Estimated by a model fitted to DFT

| compound | functional | remark | ideal work of separation [J m-2] |
|---|---|---|---|
| K2S (110) on BiOF (001) | surrogate r2SCAN+rVV10 | - | 0.4 |
| P6422 TaSi2(0001) on P-6m2 WN(0001) | surrogate r2SCAN+rVV10 | - | 6.1 |
| Fm-3m PbTe(110) on P-3m1 HfS2(0001) | surrogate r2SCAN+rVV10 | - | 0.4 |
| P6/mmm YCu5(11-21) on R3m Sb2TeSe2(0001) | surrogate r2SCAN+rVV10 | this method failed a lab check: work of separation | 1.5 |
| LaGa2 (0001) on Cs2PtCl6 (100) | surrogate r2SCAN+rVV10 | this method failed a lab check: work of separation | 2 |
| Gd2BiO2 (101) on ZrRu (111) | surrogate r2SCAN+rVV10 | - | 2.6 |
| Fm-3m Ni(100) on I-42m Cu2HgGeS4(103) | surrogate r2SCAN+rVV10 | this method failed a lab check: work of separation | 2.6 |
| TiSb2 (101) on Bi2GeO5 (100) | surrogate r2SCAN+rVV10 | this method failed a lab check: work of separation | 1.5 |
| PrH2 (111) on Fe3Si (100) | surrogate r2SCAN+rVV10 | - | 2.4 |
| Pnma TlF3(010) on P-3m1 Sm2O2S(01-11) | surrogate r2SCAN+rVV10 | - | 1.8 |
| K2SnCl6 (100) on SrO (100) | surrogate r2SCAN+rVV10 | - | 0.3 |
| P6/mmm MgB2(10-10) on Pm-3m PdCu3(110) | surrogate r2SCAN+rVV10 | - | 3.9 |
| LaAsTe (001) on LaOF (001) | surrogate r2SCAN+rVV10 | - | 0.9 |
| Ta2C (0001) on fcc Co (110) | surrogate r2SCAN+rVV10 | - | 4.7 |
| Fe4N (110) on YF3 (010) | surrogate r2SCAN+rVV10 | this method failed a lab check: work of separation | 0.6 |
| BaNb4O6 (100) on HfW2 (100) | surrogate r2SCAN+rVV10 | - | 3.6 |